# Surrogate-model predictions for known or invented materials (not simulated directly)

We ran ML-r2SCAN meta-GGA on Lu2Zr11C12 (space group R-3m) and found that its plasma frequency is 3.1 eV.
We ran ML-r2SCAN meta-GGA on tetragonal AgCIrY$_{2}$ (space group P4/mmm) and found that its plasma frequency is 4.0 eV.
We ran ML-r2SCAN, from the Fermi surface on tetragonal InSb$_{3}$Zr$_{2}$ (space group P-4m2) and found that its average Drude plasma frequency is 3.6 eV.
When monoclinic Ca$_{4}$GaS$_{2}$Si (space group P2/m) is calculated with ML-r2SCAN meta-GGA, the plasma frequency is 2.8 eV.
When rhombohedral Cd$_{6}$Co$_{6}$P$_{3}$Pd$_{8}$Rh$_{13}$ (space group R-3m) is calculated with ML-r2SCAN meta-GGA, the plasma frequency is 3.1 eV.
When trigonal C$_{3}$MoSc$_{2}$ (space group P-3m1) is calculated with ML-r2SCAN meta-GGA, the plasma frequency is 3.4 eV.
We ran ML-r2SCAN meta-GGA on hexagonal HfNSZr (space group P-6m2) and found that its plasma frequency is 4.6 eV.
We ran ML-r2SCAN meta-GGA on tetragonal Mg$_{2}$PtRh (space group P4/mmm) and found that its plasma frequency is 6.0 eV.
We ran ML-r2SCAN meta-GGA on BaMnAl3Zn5CuNi (space group P-3m1) and found that its plasma frequency is 3.8 eV.
We ran ML-r2SCAN meta-GGA on tetragonal Mg$_{5}$Ni$_{8}$Rh$_{5}$Sn$_{12}$ (space group I4/mcm) and found that its plasma frequency is 2.9 eV.
We ran ML-r2SCAN meta-GGA on hexagonal AsAuV (space group P-62m) and found that its plasma frequency is 1.5 eV.
When orthorhombic Al$_{21}$Ge$_{16}$In$_{3}$Sc$_{24}$Zn$_{8}$ (space group C222) is calculated with ML-r2SCAN meta-GGA, the plasma frequency is 2.4 eV.